Estimates from a network trained on simulations for known or invented materials (not simulated directly).

double perovskite Ba₂ErSbO₆ (100), from the bulk band edges
functional: ML-r2SCAN
remark: 4f levels left out
E_vac − E_VBM: 4.93 eV

monoclinic Mn₅CrO₁₂ (001) in C2/m, #12, from the bulk band edges
functional: ML-r²SCAN+U
E_vac − E_VBM: 7.78 eV

Na3CoO3 in P-1, (01-1) surface, from the bulk band edges
functional: ML-HSE06
E_vac − E_VBM: 4.45 eV

tetragonal CdZn₃(CN₂)₄ (001) in I4̄2m, #121, from the bulk band edges
functional: ML-HSE06
E_vac − E_VBM: 6.77 eV

BaGeF6 in R-3, (2-1-13) surface, from the bulk band edges
functional: ML-HSE06
E_vac − E_VBM: 10.93 eV

hexagonal zinc(II) selenide (ZnSe) in P6₃mc, #186, (112̄0)-oriented surface, from the bulk band edges
functional: ML-r²SCAN+rVV10
E_vac − E_VBM: 5.94 eV

tetragonal Al₆GaAgTe₁₂ (112) in P4̄2₁m, #113, from the bulk band edges
functional: ML-HSE06
E_vac − E_VBM: 5.58 eV

rhombohedral yttrium sesquisulfide (Y₂S₃) in R3̄, #148, (112̄6)-oriented surface, from the bulk band edges
functional: ML-r2SCAN
E_vac − E_VBM: 5.80 eV

monoclinic Ba₅NiO₆ (111) in C2/m, #12, from the bulk band edges
functional: ML-HSE06
E_vac − E_VBM: 3.60 eV

triclinic Tl₂SbF₇ (011) in P1̄, #2, from the bulk band edges
functional: ML-HSE06
E_vac − E_VBM: 8.07 eV

monoclinic C₄H₆F₄O₂ (101̄) in P2₁/c, #14, from the bulk band edges
functional: ML-HSE06
E_vac − E_VBM: 8.67 eV

AgSrAlF6 in Pnma, (301) surface, from the bulk band edges
functional: ML-r2SCAN
E_vac − E_VBM: 6.64 eV

orthorhombic K₂TiP₂ (130) in Ibam, #72, from the bulk band edges
functional: ML-HSE06
E_vac − E_VBM: 2.66 eV

Li2(BH4)(AsH2) in R-3, (0001) surface, from the bulk band edges
functional: ML-r2SCAN
E_vac − E_VBM: 5.16 eV

monoclinic BaVF₅ (001) in P2₁/c, #14, from the bulk band edges
functional: ML-r²SCAN+U
E_vac − E_VBM: 5.38 eV

CsYTe2 in P63/mmc, (10-11) surface, from the bulk band edges
functional: ML-r²SCAN+rVV10
E_vac − E_VBM: 3.93 eV

monoclinic CuCoS₂ (100) in P2₁/m, #11, from the bulk band edges
functional: ML-r²SCAN+rVV10
E_vac − E_VBM: 5.58 eV

Nd2Si2O7 in Pnma, (210) surface, from the bulk band edges
functional: ML-r2SCAN
remark: 4f levels left out
E_vac − E_VBM: 7.10 eV

tetragonal Mg₂AuInSe₄ (001) in I4̄2m, #121, from the bulk band edges
functional: ML-HSE06
E_vac − E_VBM: 6.78 eV

BaTi(AlO3)2 in R-3, (0001) surface, from the bulk band edges
functional: ML-HSE06
E_vac − E_VBM: 4.54 eV

monoclinic YFe₃O₆ (112) in C2/m, #12, from the bulk band edges
functional: ML-r²SCAN+U
E_vac − E_VBM: 6.29 eV

monoclinic Cd₄ZnBe₃S₈ (221̄) in C2, #5, from the bulk band edges
functional: ML-HSE06
E_vac − E_VBM: 6.76 eV

orthorhombic In₂GaAlAs₄ (120) in P222₁, #17, from the bulk band edges
functional: ML-HSE06
E_vac − E_VBM: 5.29 eV

hexagonal aluminium phosphide (AlP) in P6₃mc, #186, (101̄0)-oriented surface, from the bulk band edges
functional: ML-r2SCAN
E_vac − E_VBM: 5.87 eV

α-Hg₂Te₂O₇ (112), from the bulk band edges
functional: ML-HSE06
E_vac − E_VBM: 7.70 eV

monoclinic magnesium orthotellurate (Mg₃TeO₆) in P2₁/c, #14, (121̄)-oriented surface, from the bulk band edges
functional: ML-r2SCAN
E_vac − E_VBM: 7.61 eV

cubic ordered Cs₀.₅Rb₁.₅O (211) in Pn3̄m, #224, from the bulk band edges
functional: ML-r²SCAN+rVV10
E_vac − E_VBM: 1.72 eV

orthorhombic Rb₂PdBr₃F (102) in Amm2, #38, from the bulk band edges
functional: ML-r2SCAN
E_vac − E_VBM: 5.71 eV

natisite-type Li₂TiGeO₅ (201), from the bulk band edges
functional: ML-HSE06
E_vac − E_VBM: 7.77 eV

triclinic C₁₀H₁₂FeF₆O₂PdS₄ (011) in P1̄, #2, from the bulk band edges
functional: ML-HSE06
E_vac − E_VBM: 5.45 eV

hexagonal Mg₃FeAs₃ (101̄0) in P6₃/m, #176, from the bulk band edges
functional: ML-HSE06
E_vac − E_VBM: 4.66 eV

Y7V8AsO32 in I-4, (101) surface, from the bulk band edges
functional: ML-r2SCAN
E_vac − E_VBM: 6.48 eV